Estimated by a model fitted to DFT

Crystal; Method; Remark; Work of separation [J/m²]
HfC(001)–Bi(0001) interface; surrogate r2SCAN+rVV10; this method has passed no lab check, and failed one on pairs that react; 0.8
Ag(100) deposited on c-BN(100); surrogate r2SCAN+rVV10; this method failed a lab check: work of separation; 1.1
F-43m ZnSe(110) on Fm-3m Na2S(110); surrogate r2SCAN+rVV10; -; 0.5
rhombohedral MoS2(0001) deposited on AgCoO2(0001); surrogate r2SCAN+rVV10; -; 1.1
TiB2(0001) deposited on AlSb(100); surrogate r2SCAN+rVV10; this method failed a lab check: work of separation; 3.2
CoSi2(110) deposited on TaN(10-10) (P-6m2); surrogate r2SCAN+rVV10; -; 2.3
Ir(001) on V-ended SrVO3(001) (cubic perovskite structure); surrogate r2SCAN+rVV10; this method has passed no lab check, and failed one on pairs that react; 2.2
Pb(001) on Si-ended La2SiO5(010) (X1 oxyorthosilicate structure); surrogate r2SCAN+rVV10; this method failed a lab check: a work of adhesion's change between two substrates; 0.4
WSi2(001) deposited on Ir(100); surrogate r2SCAN+rVV10; -; 5.5
TaB2(10-11) deposited on TlSbTe2(10-14); surrogate r2SCAN+rVV10; this method failed a lab check: work of separation; 1.2
PdCoO2(0001) deposited on Mo5Ge3(100); surrogate r2SCAN+rVV10; -; 3.9
Ti2N(111) deposited on YSi(010); surrogate r2SCAN+rVV10; -; 2.1
ErMg(100) deposited on TiTc(111); surrogate r2SCAN+rVV10; -; 3.6
YGe3(001) deposited on Ti2O(0001); surrogate r2SCAN+rVV10; -; 3.4
BaAgSb(0001) deposited on CdF2(111); surrogate r2SCAN+rVV10; -; 0.6
trigonal La2O3(01-11) deposited on RbDyS2(0001); surrogate r2SCAN+rVV10; -; 0.3
cubic TaN(100) deposited on CuSe2(010); surrogate r2SCAN+rVV10; -; 1.6
Cu(100) deposited on NbRuSb(110); surrogate r2SCAN+rVV10; this method failed a lab check: work of separation; 3.1
Pm-3m ThTe(110) on Fm-3m Ni(111); surrogate r2SCAN+rVV10; -; 3.1
Ti3AlC(100) deposited on HoTe(100); surrogate r2SCAN+rVV10; -; 2.3
Fm-3m Pt(111) on Im-3m W(100); surrogate r2SCAN+rVV10; -; 5.8
ZrTe5(010) deposited on PtSb(10-10); surrogate r2SCAN+rVV10; -; 0.3
LaTaO4(100) deposited on YScO3(001); surrogate r2SCAN+rVV10; -; 1.8
Cu2SiS3(010) deposited on Sr2GeSe4(100); surrogate r2SCAN+rVV10; -; 0.8